C18H20N6O10 (C2) | ML-DFT (r2SCAN) (remark: without LO-TO splitting) | highest optical phonon frequency at Γ: 3475 cm-1
MgO6RuTa (P4_2nm) | ML-DFT (r2SCAN) (remark: without LO-TO splitting) | highest optical phonon frequency at Γ: 830 cm-1